# Values estimated by a neural network (not calculations)

Q: What does ML-r²SCAN give for Ca5Sr6 (Immm)?
A: The formation energy is 0.1 eV per atom.

Q: What does ML-r2SCAN+rVV10 give for the orthorhombic Cs2Tl2PdTe2Sb2 (210) surface (Pbam, no. 55)?
A: The ionization potential is 3.7 eV.

Task: estimate the ML-r²SCAN result for orthorhombic AsSi2 (Pmm2, no. 25).
Answer: mean linear thermal expansion at 300 K 5 ppm/K

Q: What does ML-r²SCAN give for orthorhombic ZrNb2V (Cmcm, no. 63)?
A: The bulk modulus is 126 GPa.

Task: estimate the ML-r2SCAN+rVV10 result for Si0.82Al0.18O0.091N1.212 glass (remark: a learned potential made the glass).
Answer: formation energy -1.2 eV/atom

Q: What does ML-HSE give for a substitutional N impurity at the O site in orthorhombic Ag2SO4 (Fddd, no. 70) (remark: further charges may be stable)?
A: The transition level above valence band (+1/0) is 0.3 eV.

Q: What does ML-r²SCAN give for (B2O3)0.302(Al2O3)0.248(SiO2)0.248(GeO2)0.202 glass (remark: a learned potential made the glass)?
A: The static dielectric constant is 5.1.

Task: estimate the ML-r2SCANh result for tetragonal Dy3MnCr3CoO16 (P4/nmm, no. 129) (remark: without LO-TO splitting).
Answer: highest zone-center phonon frequency 957 cm⁻¹

Task: estimate the ML-r2SCAN+rVV10 result for ZrO2(001) (baddeleyite type) with a CuZn(110) overlayer (remark: this method failed a lab check).
Answer: work of separation 1.0 J/m²

Q: What does ML-r²SCAN give for hexagonal LaPdAl (P-62m, no. 189)?
A: The mean linear thermal expansion at 300 K is 13 ppm/K.

Q: What does ML-r²SCAN give for the orthorhombic LaCoC2 (010) surface (Amm2, no. 38)?
A: The work function is 2.4 eV.

Q: What does ML-r²SCAN give for tetragonal Mn2AuIn (I4/mmm, no. 139)?
A: The shear modulus is 35 GPa.